Estimates, from a fitted model

Columns: ML-estimated bandgap [electron-volts]; ML-estimated melting point [kelvins]
CsNb₃W₂O₁₂ | 1.7 1737
MgCdGeSe₄ | 2.3 1116
SnAg₂Tl₂S₄ | 1.9 843
Cs3AlS3 | 3.8 1054
Ca₄Ge₃S₉I₂ (P6₃) | 2.7 1221
WSO | 1.9 1798
H₉Ga₀.₂₅Rh₀.₇₅N₃Cl₃ | 2.8 521
Al₀.₈₅In₀.₁₅N | 4.6 2329